Surrogate-model predictions (not simulated directly):

Mo$_{15}$Cr$_{2}$Zn$_{7}$O$_{34}$ (No. 8) by ML-r2SCAN+U → m$_{h}$* 11.6 mₑ
C$_{12}$H$_{16}$F$_{6}$P$_{2}$O$_{4}$V$_{2}$ (No. 2) by ML-r2SCAN+rVV10 → ΔE$_{f}$ -0.86 eV/atom
Al$_{0.75}$Ga$_{0.25}$Sb/In$_{0.8125}$Al$_{0.1875}$As$_{0.875}$Sb$_{0.125}$, strained to InAs (001) by ML-HSE06 with spin–orbit coupling (remark: this method failed a lab check) → ΔE$_{v}$ (Al$_{0.75}$Ga$_{0.25}$Sb relative to In$_{0.8125}$Al$_{0.1875}$As$_{0.875}$Sb$_{0.125}$) 0.28 eV
Mo–Co–Ti glass (70 at.% Mo, 17 at.% Co and 13 at.% Ti) by ML-DFT (r2SCAN) (remark: a learned potential made the glass) → per-atom formation energy 0.23 eV/atom
TiMgN$_{2}$ (No. 33) by ML-GW (G0W0@r2SCAN) → predicted E$_{g}$ 4.09 eV
BaRbI$_{3}$ (No. 148), (0001) facet, from the bulk band edges by ML-r2SCAN+rVV10 → ionization energy 6.55 eV
ordered Hg$_{0.25}$Zn$_{0.75}$S (No. 62) by ML-r2SCAN and r2SCAN+rVV10 → ε$_{s}$ 10.6
In$_{2}$MgSrO$_{5}$ (No. 193), (10-12) facet, from the bulk band edges by ML-hybrid DFT (HSE06) → ionization energy 6.58 eV
Mg$_{3}$ScAsO$_{16}$S$_{3}$ (No. 115) by ML-DFT (r2SCAN) → predicted E$_{g}$ 5.04 eV
Ti$_{3}$C$_{2}$N (No. 164), neutral nitrogen vacancy, in the nitrogen-rich limit by ML-DFT (r2SCAN) → formation energy E$_{f}$ 2.88 eV
Hf$_{4}$NaGe$_{2}$B$_{4}$ (No. 10) by ML-DFT (r2SCAN) → predicted E$_{g}$ 0.00 eV
Be9C3N2 (P2/m), (111) surface by ML-RPBE → adsorption energy of OH calculated with the RPBE functional -0.30 eV
film of Al(001) on Y$_{2}$SiO$_{5}$(001) by ML-r2SCAN+rVV10 with HSE06 band edges → n-type barrier height 2.47 eV
Be$_{16}$Se$_{7}$S$_{8}$O (No. 115) by ML-r2SCAN+rVV10, averaged at 300 K → ⟨m$_{h}$*⟩ 0.64 mₑ
SmSbO$_{3}$ (No. 185) by ML-hybrid DFT (HSE06) → optical permittivity ε$_{opt}$ 4.03
Ru2Si on Ge(001) by ML-r2SCAN with HSE06 band edges (remark: this method failed a lab check) → n-type barrier height 0.62 eV